Surrogate-model predictions

## monoclinic hafnium dioxide, H interstitial defect adjacent to a Ni interstitial defect (H(i)–Ni(i))
surrogate hybrid DFT (HSE06) results
remark: shallow levels aren't counted
(2+/+) CTL above the VBM: 2.87 eV